ML estimates for materials that may not exist.

compound & space group & theory & reflection dip wavelength λ_dip [nm] \\
\hline
Fe2Co4GeAu & P31m & ML-r²SCAN & 481 \\
ReFe7 & Fm-3m & ML-r²SCAN & 432 \\
SrCaB2 & R3m & ML-r²SCAN+rVV10 & 479 \\
Fe6MoSr & Cmmm & ML-r²SCAN & 478 \\
NiSiSn2 & P-3m1 & ML-r²SCAN & 509 \\
Mg12In5Cu8Pd2 & R3m & ML-r²SCAN & 612 \\
TaAsS & P-3m1 & ML-r²SCAN & 485 \\
Sr3Ca3Ti5CuAs6Au6 & P4/mmm & ML-r²SCAN & 548 \\
Pt6Ir2Ag & P-6m2 & ML-r²SCAN & 466 \\
TiInCr4 & F-43m & ML-r²SCAN & 445 \\
Pd2MoIn & P4/mmm & ML-r²SCAN & 518 \\
Hf3Ru4Zn & P4/mmm & ML-r²SCAN & 517 \\
SrBi & C2/m & ML-r²SCAN & 527 \\
Sc35Ga28CuNi3 & Fmm2 & ML-r²SCAN & 445 \\
Ca3PdZn8 & R-3m & ML-r²SCAN & 553 \\
Cr2Ru & Fd-3m & ML-r²SCAN & 500 \\
Ba5AlCuBi10 & P-4m2 & ML-r²SCAN+rVV10 & 503 \\
BaTiZn2Ga & P4/mmm & ML-r²SCAN & 509 \\
ZrNb2C3 & Immm & ML-r²SCAN & 533 \\
CuSnP & P4/nmm & ML-r²SCAN & 453 \\
BaSnIn & Pnma & ML-r²SCAN & 563 \\
La3ZrAg6Pd & P63/mmc & ML-r²SCAN & 477 \\
SrAuSn2Ge & I4mm & ML-r²SCAN & 626 \\
Yb2HoTl2Se & P63/m & ML-r²SCAN & 494 \\
Co3Pt8Zr & Pmm2 & ML-r²SCAN & 511 \\
Sc4Rh2Zn3 & C2/m & ML-r²SCAN & 454 \\
Pa5PdSe4 & I4/m & ML-r²SCAN & 432 \\
WPd4Ir & Pmmm & ML-r²SCAN & 514 \\
Y5Zn2Bi & I4/mcm & ML-r²SCAN & 439 \\
Pt4Ge8P & P-62m & ML-r²SCAN & 543 \\
Cr2B9Te & P4/mmm & ML-r²SCAN & 532 \\
BaCuIn & Pnma & ML-r²SCAN & 491 \\